FePd4RhP (space group P4/mmm) was studied in ML-r2SCAN, where its Young's modulus E equals 196 GPa.
Within ML-r2SCAN, LuPtCu (space group P-62m, no. 189) is found to have a Young's modulus E of 103 GPa.
Hf5Mg4Ta2Ti2C (space group C2/m, no. 12) was studied in ML-r2SCAN, where its Young's modulus E equals 129 GPa.
La4Si9S3N14 (space group Cm, no. 8) was studied in ML-r2SCAN, where its Young's modulus E equals 209 GPa.
Within ML-r2SCAN, Ra4SbTeS (space group C2/m, no. 12) is found to have a Young's modulus E of 31 GPa.
Within ML-r²SCAN+rVV10, C9H12N2O5 (space group P21) is found to have a Young's modulus E of 21 GPa.
Within ML-r2SCAN, La2CoSn2Ir4Au8 (space group I4/mmm) is found to have a Young's modulus E of 114 GPa.
Within ML-r2SCAN, LuHfRu2 (space group Fm-3m, no. 225) is found to have a Young's modulus E of 218 GPa.
AgP15 (space group P-1, no. 2) was studied in ML-r²SCAN+rVV10, where its Young's modulus E equals 49 GPa.
CeCrBe4 (space group F-43m, no. 216) was studied in ML-r2SCAN, where its Young's modulus E equals 170 GPa.
C21H16N2O (space group C2, no. 5) was studied in ML-PBEsol, where its Young's modulus E equals 12 GPa.
MoRhP (space group P4/mmm, no. 123) was studied in ML-r2SCAN, where its Young's modulus E equals 305 GPa.